Machine-learning estimates, not calculations

surrogate HSE06 run on monoclinic HfO2 (P21/c), substitutional Cu on the Hf site and Ti on the Hf sublattice on neighbouring sites finished: complex binding energy, Cu_Hf(-2) + Ti_Hf(0) → Cu_Hf–Ti_Hf(-2) = 0.36 eV
ML-predicted HSE06 run on wurtzite ZnO (P63mc), La at a Zn site beside Ga replacing a Zn atom finished: complex binding energy with E_F at the valence band's top = -0.39 eV
surrogate HSE06 run on bulk 2H-WS2, single P atom replacing W directly beside Ca at a site normally held by W finished: binding energy associated with Ca_W(0) + P_W(-1) → Ca_W–P_W(-1) = 0.93 eV
surrogate HSE06 run on theta-Al2O3 (C2/m), La_Al-Si_Al complex finished: complex binding energy for total charge -1 = 0.6 eV
estimated HSE06 run on monoclinic ZrO2, As_Zr-Mg_Zr pair finished: association energy for As_Zr(+1) + Mg_Zr(0) → As_Zr–Mg_Zr(+1) = 0.64 eV
ML-HSE06 run on diamond (C), complex of Cu at an interstitial site and Be occupying one C site at nearest-neighbour separation finished: binding energy (positive if they attract) (between neutral defects) = 5.54 eV
ML-predicted HSE06 run on cubic Y2O3, Al on Y's site next to interstitial Ni finished: binding energy of the pair in charge state -1 = 0.83 eV
ML-predicted HSE06 run on wurtzite GaN, single C atom replacing Ga directly beside a single Li interstitial finished: association energy for C_Ga(+1) + Li_i(+1) + 2 e⁻ → C_Ga–Li_i(0) = 0.95 eV